## orthorhombic HfSi(110) on a cubic SrTe(100) substrate
ML-r²SCAN+rVV10 with HSE06 band edges results
remark: this method failed a lab check
n-type Schottky barrier height: 0.82 eV

## tetragonal tungsten silicide (W3Si4) (space group No. 139)
ML-r²SCAN results
modulus of rigidity (G): 192 GPa

## HfPd3 on H-terminated diamond(110)
ML-r²SCAN results
interfacial energy: 0.84 J/m²

## La3Ge2Au2 (space group C2/m), (11-2) surface
ML-r²SCAN results
work function Φ: 3.22 eV

## hexagonal yttrium zinc manganese germanide (Y3ZnMn3Ge2) (space group No. 189)
ML-r²SCAN results
modulus of rigidity (G): 55 GPa

## monoclinic rhodium lithium selenide (RhLiSe4) (space group No. 10)
ML-r²SCAN results
Drude plasma energy ħΩ_p: 2.24 eV

## cubic RhSi(100) grown on SiC(100) [F-43m]
ML-r²SCAN+rVV10 results
remark: this method failed a lab check
ideal work of separation: 4.17 J/m²

## film of TiAl(101) on MoN(10−10)
ML-r²SCAN+rVV10 results
remark: this method failed a lab check
ideal work of separation: 3.57 J/m²

## Hf4Al16Ge5Pt15 (space group I4/mmm)
ML-r²SCAN results
Drude plasma energy ħΩ_p: 3.57 eV

## δ-Ni2Si(101) on an antifluorite Li2O(111) substrate
ML-r²SCAN+rVV10 with HSE06 band edges results
remark: this method failed a lab check
n-type Schottky barrier height: 4.01 eV

## hexagonal barium silver arsenide (BaAgAs) (space group No. 194)
ML-r²SCAN results
me*: 0.169 m_e

## glassy Nb–Ag–As–Se (43 at.% Nb, 19 at.% Ag, 17 at.% As and 21 at.% Se)
ML-r²SCAN+rVV10 results
remark: a learned potential made the glass
Young's modulus E: 75 GPa

## Ba16SiGe7O32 (space group P3)
ML-r²SCAN results
static dielectric constant ε0: 15.8

## triclinic ZnGa3ON3 (space group No. 1), S substituting for N (S_N)
ML-r²SCAN with HSE06 band edges results
remark: further charges may be stable
ε(1+/0) − Ev: 2.62 eV

## amorphous Te74Se26 oxide
ML-r²SCAN+rVV10 results
remark: a learned potential made the glass
Young's modulus E: 45.0 GPa

## orthorhombic intermetallic FeNb6Zn (space group No. 38)
ML-r²SCAN results
formation energy from the elements: 0.02 eV per atom

## trigonal titanium aluminum carbide (TiAl4C4) (space group No. 164), (0001)-oriented surface
ML-r²SCAN results
surface energy: 1.13 J/m²

## crystalline TaTiN2/amorphous HfO2 stack, with 2 O/nm² at the interface
ML-r²SCAN results
remark: a learned potential made the glass
rigid work of separation: 3.55 J/m²

## PtTiO4 (space group Cmmm)
ML-r²SCAN results
estimated energy band gap: 0.16 eV

## orthorhombic lithium gallium antimonide (LiGaSb2) (space group No. 29)
ML-r²SCANh results
static dielectric constant ε0: 21.5

## ZrGa on GaSb(001)
ML-r²SCAN results
interfacial energy: 0.52 J/m²

## cubic francium potassium molybdenum fluoride (Fr2KMoF6) (space group No. 225)
ML-r²SCAN+U and HSE06 results
ε∞: 2.35

## cubic PbTiO3(100) grown on orthorhombic Sr2In2O5(100)
ML-r²SCAN+rVV10 results
remark: this method failed a lab check
ideal work of separation: 1.90 J/m²

## BaHf3Mn3Ni3S10 (space group Pbcm)
ML-r²SCAN results
B0: 73 GPa